Estimates, from a fitted model

Columns: ML-estimated band gap energy [eV]; ML-estimated volume per atom [Å³]; ML-estimated formation energy [eV atom⁻¹]; ML-estimated static dielectric constant
La3WCl2.94F0.06O6 is 3.9, 16.00, -3.15, 18.2
NaBeSb0.6As0.4 is 1.3, 21.4, -0.36, 12.7
BaNi(RuO3)2 is 0.52, 12.61, -1.65, 19.6
Re3Se7H7 is 1.8, 17.81, -0.18, 8.1
Sm2PtPbO5 is 2.4, 14.61, -2.49, 30.6
BeDy2S4 is 2.9, 21.6, -2.01, 13.2
BaInSe3 is 2.1, 29.8, -1.35, 14.8
EuCdSnS4 is 2.2, 25.2, -1.17, 11.7
Sr2FeSbSe5 is 0.75, 26.9, -1.16, 21.9
K1.25Li0.75O is 3.6, 16.75, -1.54, 9.8
Li2ZnSiO4 is 6.1, 10.25, -2.63, 6.8
CsEu2I2Cl3 is 3.0, 35.8, -2.36, 7.0
Ba4V2(Se2O7)3 is 2.9, 16.03, -1.98, 11.7
Gd2Hf2S2O5 is 3.4, 15.93, -3.44, 20.5
FeSeS2Br5N2 (P2_1/c, No. 14) is 2.1, 27.6, -0.11, 5.9
Li2HfWO6 is 3.9, 10.67, -2.78, 27.6
Ag3BiSeO3 is 1.5, 17.27, -0.59, 16.5
ZnAgAs0.8P0.2 is 0.54, 18.32, -0.14, 22.9
Bi1.98Sn0.02Te2Se is 0.28, 32.2, -0.21, 90
Cd2In2S5 (Pbca, No. 61) is 2.4, 23.7, -0.72, 13.1
AgH2C2NF4 is 4.4, 11.96, -0.94, 4.71
Sn0.51TePb0.49 is 0.06, 32.4, -0.34, 372
Mg13Be3Se15S is 4.0, 22.7, -1.41, 8.9
PrS2Au is 2.0, 22.8, -1.47, 18.2
F3In0.05Y0.95 is 9.6, 12.39, -4.39, 9.9
KNd2PO6 is 5.8, 13.98, -3.30, 14.4
Ag3SeI is 0.74, 24.2, -0.19, 17.4
Sr0.2Ca1.8ZrSnO6 is 4.6, 12.72, -3.14, 21.0
Sr8Yb12Ga10O41 is 3.8, 12.56, -3.15, 17.7
C12H7O is 1.9, 9.80, 0.01, 4.05
Ca2NiAl3In2N7 is 2.5, 12.44, -0.95, 16.2
Al1.8In0.2O3 is 6.8, 9.44, -3.29, 10.4